Surrogate-model predictions for real and hypothetical materials (not first-principles results)

With ML-r2SCAN+U shifted to the HSE06 gap, we obtain for Ba3Cr3Se2SF15 (P-1) an E_onset (direct absorption, α = 10/μm) of 3.3 eV.
With ML-r2SCAN shifted to the HSE06 gap, we obtain for RuMgCaH6 (F-43m) an E_onset (direct absorption, α = 10/μm) of 5.3 eV.
Calculations on HgLi2SiO4 (I-42m) with ML-r2SCAN shifted to the HSE06 gap yield an E_onset (direct absorption, α = 10/μm) of 4.4 eV.
Calculations on Ba9Sr3Sn8O28 (P-31m) with ML-r2SCAN shifted to the HSE06 gap yield an E_onset (direct absorption, α = 10/μm) of 5.0 eV.